Surrogate-model predictions

At the surrogate r2SCAN+rVV10 level, F-43m ScPtSb (110) on I-42d silver aluminum selenide (101) shows a work of separation of 1.2 J/m². According to surrogate r2SCAN+rVV10, P6/mmm LaZn5 (11-21) on Cmcm CaTi2O4 (001) has a work of separation of 1.6 J/m². At the surrogate r2SCAN+rVV10 level, R-3m PtCoO2 (01-12) on P63/mmc YCuO2 (11-20) (remark: this method failed a lab check: work of separation) shows a work of separation of 1.5 J/m². According to surrogate r2SCAN+rVV10, Fm-3m neodymium antimonide (100) on I-42d silver aluminum telluride (110) (remark: this method failed a lab check: work of separation) has a work of separation of 0.6 J/m². According to surrogate r2SCAN+rVV10, Fm-3m erbium antimonide (100) on Pnma YCuS2 (100) (remark: this method failed a lab check: work of separation) has a work of separation of 0.6 J/m². At the surrogate r2SCAN+rVV10 level, F-43m ZnS(110) on Pnnm FeAs2(010) shows a work of separation of 1.1 J/m². At the surrogate r2SCAN+rVV10 level, R-3m PdCoO2 (0001) on R-3m SrSn2As2 (0001) shows a work of separation of 2.5 J/m². According to surrogate r2SCAN+rVV10, P6/mmm tantalum diboride (10-11) on Pm-3m rubidium calcium fluoride (100) (remark: this method failed a lab check: work of separation) has a work of separation of 1 J/m². According to surrogate r2SCAN+rVV10, Fm-3m yttrium dihydride (111) on Fm-3m magnesium stannide (111) (remark: this method failed a lab check: work of separation) has a work of separation of 0.9 J/m². At the surrogate r2SCAN+rVV10 level, F-43m ScAuSn (100) on F-43m TaRuSb (100) shows a work of separation of 3.7 J/m². At the surrogate r2SCAN+rVV10 level, Fm-3m strontium sulfide (100) on Cmcm CaPtO3 (011) shows a work of separation of 1.2 J/m². At the surrogate r2SCAN+rVV10 level, P4/nmm zirconium silicon sulfide (001) on Im-3m sodium (100) shows a work of separation of 0.8 J/m². At the surrogate r2SCAN+rVV10 level, Pnma SRO (010) on Pm-3m TaIr3 (100) shows a work of separation of 4.9 J/m². According to surrogate r2SCAN+rVV10, P63/mcm pentatitanium trisilicide (10-11) on Pnma tin selenide (100) (remark: this method failed a lab check: work of separation) has a work of separation of 2.2 J/m². According to surrogate r2SCAN+rVV10, R-3m PdCoO2 (0001) on P3121 gallium phosphate (10-10) (remark: this method failed a lab check: work of separation) has a work of separation of 1.5 J/m². According to surrogate r2SCAN+rVV10, Fd-3m germanium (111) on Cmcm barium zinc oxysulfide (110) has a work of separation of 1.5 J/m². At the surrogate r2SCAN+rVV10 level, Pbca zinc monoarsenide (001) on R-3m KLaO2 (10-14) shows a work of separation of 0.6 J/m². At the surrogate r2SCAN+rVV10 level, Ca(111) on Li2O(111) (antifluorite structure) (remark: this method failed a lab check: a work of adhesion's change between two substrates) shows a work of separation of 0.4 J/m². At the surrogate r2SCAN+rVV10 level, P4/mmm CuAu (001) on Pnma BaCu2Se2 (100) (remark: this method failed a lab check: work of separation) shows a work of separation of 2.3 J/m². According to surrogate r2SCAN+rVV10, R3m potassium bromate (11-20) on Cmc21 Bi2GeO5 (110) has a work of separation of 0.4 J/m². According to surrogate r2SCAN+rVV10, P-6m2 molybdenum phosphide (10-11) on P63/mmc manganese telluride (0001) (remark: this method failed a lab check: work of separation) has a work of separation of 1.5 J/m². At the surrogate r2SCAN+rVV10 level, P4/mmm CuAu(101) on P63/mmc Zn(10-10) shows a work of separation of 2.1 J/m². According to surrogate r2SCAN+rVV10, Fm-3m ytterbium (110) on P-3m1 CaCd2Sb2 (01-11) (remark: this method failed a lab check: work of separation) has a work of separation of 1.7 J/m². According to surrogate r2SCAN+rVV10, Pm-3m cobalt aluminide (100) on Pm-3m LuPd (111) has a work of separation of 4 J/m². According to surrogate r2SCAN+rVV10, Fm-3m thorium monoselenide (100) on Pnma iridium monosilicide (101) has a work of separation of 2.7 J/m². According to surrogate r2SCAN+rVV10, P42/mnm magnesium fluoride (110) on P21/c lanthanum vanadate (001) has a work of separation of 0.6 J/m². According to surrogate r2SCAN+rVV10, Cmcm YGe (010) on Cmce gallium (111) has a work of separation of 2 J/m². According to surrogate r2SCAN+rVV10, I41/a SrAu2O4 (100) on C2/m arsenic telluride (100) has a work of separation of 1.4 J/m². At the surrogate r2SCAN+rVV10 level, Pnma Pt3Ge2 (101) on Pm-3m Sr3SnO (100) shows a work of separation of 2 J/m². At the surrogate r2SCAN+rVV10 level, the aluminum fluoride (11−20)–CuZn (110) interface (remark: this method failed a lab check: a work of adhesion's change between two substrates) shows a work of separation of 0.3 J/m². According to surrogate r2SCAN+rVV10, Fd-3m ZrMo2 (100) on I4/mmm strontium orthotitanate (001) (remark: this method failed a lab check: work of separation) has a work of separation of 1.9 J/m². According to surrogate r2SCAN+rVV10, Pm-3m Ni3Ge (111) on R-3c calcium carbonate (0001) (remark: this method failed a lab check: work of separation) has a work of separation of 0.7 J/m².